{"compound": "Sn₁₆SbS₁₅", "space_group": "I4̄3m", "method": "ML-r²SCAN+rVV10, quasi-harmonic to first order", "mean linear thermal expansion coefficient at room temperature from r2SCAN [ppm/K]": 13.4}